Estimated by a model fitted to DFT

orthorhombic BeO2H2(001) deposited on trigonal Te(10-10) by ML-predicted r2SCAN+rVV10 -> work of interfacial separation 0.27 J/m^2
Ru(0001) deposited on Ta2C(0001) by ML-predicted r2SCAN+rVV10 (remark: this method has passed no lab check, and failed one on pairs that react) -> work of separation (WoS) 6.14 J/m^2
Cr(110) on LaGaO3(100) (orthorhombic perovskite structure) by ML-predicted r2SCAN+rVV10 (remark: this method failed a lab check: a work of adhesion's change between two substrates) -> work of separation (WoS) 2.47 J/m^2
cubic MgAu(110) deposited on orthorhombic ScGe2(021) by ML-predicted r2SCAN+rVV10 -> work of interfacial separation 1.71 J/m^2